Crystal & Space group & Theory & Energy difference from the first conduction band to the next with the same spin [eV] \\
\hline
Ce$_2$AgRb$_3$Te$_6$ & C2/m, monoclinic & ML-r2SCAN+rVV10 & 0.0 \\
CoTiF6 & C2 & ML-r2SCAN+U & 0.0 \\
K3CeNp2S6 & C2/m & ML-r2SCAN meta-GGA & 0.2 \\
CoAl2CrF6 & I4/mmm & ML-r2SCAN+U & 0.4 \\
Pu2PaTa13H4N24 & P-1 & ML-r2SCAN meta-GGA & 0.1 \\
Ca10Al3Ga3Ru4O29 & Pmn21 & ML-r2SCAN meta-GGA & 0.0 \\
TlCe$_2$Rb$_3$Cl$_{12}$ & I4/mmm, tetragonal & ML-r2SCAN+U+rVV10 & 0.0 \\
CuRa$_{14}$SrO$_{16}$ & Pmmm, orthorhombic & ML-r2SCAN+U & 1.0 \\
Cr$_2$BiGdO$_8$ & Imm2, orthorhombic & ML-r2SCAN+U & 0.1 \\
K2ZnCrCl6 & I4/mmm & ML-r2SCAN+U+rVV10 & 1.9 \\
CeCuCsF$_6$ & C2, monoclinic & ML-r2SCAN+U & 1.0 \\
ordered K$_{1.5}$Rb$_{0.5}$CeTe$_{1.5}$S$_{1.5}$ & R3m & ML-r2SCAN+rVV10 & 0.0 \\
Ru$_2$ZnSr$_3$O$_9$ & P6$_3$/mmc, hexagonal & ML-r2SCAN meta-GGA & 0.0 \\
Ag2PbCu(CrO2)6 & Fmmm & ML-r2SCAN meta-GGA & 0.5 \\
RuCs$_2$O$_3$ & P-62c, hexagonal & ML-r2SCAN+rVV10 & 0.0 \\
K2RbMn3Sn3Cl15 & P-1 & ML-r2SCAN+U+rVV10 & 0.1 \\